Machine-learning estimates, not calculations

Cmcm BaZnOS(010) on Fm-3m Rb2O(111) was studied in estimated r2SCAN+rVV10, where its work of interfacial separation equals 0.28 J/m2.